# Values estimated by a neural network for materials that may not exist (not first-principles results)

Ba9Sr3Ca4Zn8F48 [Cm] was studied in ML-r2SCAN shifted to the HSE06 gap, where its efficiency of an ideal solar cell 0.5 μm thick by direct absorption equals 0.0 %.

intermetallic Mg₆IrNi₂ [No. 164] was studied in ML-r2SCAN, where its states at the Fermi level equals 0.440 per eV per atom.

RuSnCuNbK₂O₈ [No. 102] was studied in ML-r2SCAN+U, where its electron mass (in the ab plane) equals 5.8 m_e.

intermetallic V₆WRh [No. 65] was studied in ML-r2SCAN, where its rms Fermi velocity equals 4.09 ×10⁵ m/s.

Within ML-r2SCAN, CaMgCuH₅ (calcium magnesium copper hydride) [No. 40] (temperature: 300 K) is found to have a tunnelling percent of conductivity of 11.8.

A neutral Te-site vacancy (VTe) in NaCa₄BiTe₃ (sodium calcium bismuth telluride) [No. 62] was studied in ML-r2SCAN+rVV10, where its change of the net moment by a vacancy equals 0.002 μB.

Within ML-r2SCAN, Pb₃ZrHf₂O₉ (lead zirconium hafnium oxide) [No. 8] is found to have a highest longitudinal phonon frequency at gamma of 770 cm-1.

Within ML-r2SCAN+rVV10, BSe3 [P21/m] is found to have a wavelength (dip in reflectance) of 478 nm.